# Estimates from a network trained on simulations (not first-principles results)

Within ML-r2SCAN meta-GGA, amorphous Zn81Ga15W4 oxide (remark: a learned potential made the glass) is found to have a low-frequency dielectric constant of 13.0.
the (10$\bar{1}$0) MnNi$_3$Ge$_2$ surface (P6$_3$/mmc) was studied in ML-r2SCAN meta-GGA, where its surface energy σ equals 1.50 J m-2.
Within ML-r²SCAN+rVV10, a Mo$_5$Ge$_3$(101)/cesium chloride (110) stack (remark: this method failed a lab check) is found to have a W$_{sep}$ of 0.67 J m-2.
the NbRh$_3$–aluminum nitride (000$\bar{1}$) interface was studied in ML-r²SCAN with HSE06 band edges (remark: this method failed a lab check), where its n-type SBH equals 2.31 eV.
Within ML-r²SCAN+rVV10 with HSE06 band edges, thorium dioxide (111) with a TmMg(110) overlayer (remark: this method failed a lab check; 4f levels left out) is found to have an n-type SBH of 1.31 eV.
Ra$_4$SrHg$_3$Pt$_2$ (P$\bar{6}$m2) was studied in ML-r2SCAN meta-GGA, where its predicted VBM–CBM gap equals 0.00 eV.
Sr$_5$AlGe$_9$ (P$\bar{3}$m1) was studied in ML-r2SCAN meta-GGA, where its bulk resistivity at room temperature equals 92 micro-ohm cm.
Within ML-HSE06+D3, CaZn$_2$O$_3$ (Cmc2$_1$) is found to have a predicted VBM–CBM gap of 3.56 eV.
Within ML-r2SCAN meta-GGA, the CuAl–cadmium sulfide (10$\bar{1}$0) interface is found to have a γ$_{int}$ of 0.58 J m-2.
Within ML-DFT (PBEsol), Y$_3$OGe$_5$ (I4$_1$md) is found to have a ΔE$_f$ of -1.11 eV per atom.
Within ML-HSE06 hybrid DFT, a carbon atom occupying a nitrogen lattice site in Ba$_3$Al$_2$N$_4$ (C2/c) (remark: further charges may be stable) is found to have an E(1+/0) - E$_{VBM}$ of 0.48 eV.
The (001) surface of GdFe3Al9 (C2/m) was studied in ML-r2SCAN meta-GGA, where its ΔE$_{ads}$(OH) at the r²SCAN level equals -1.53 eV.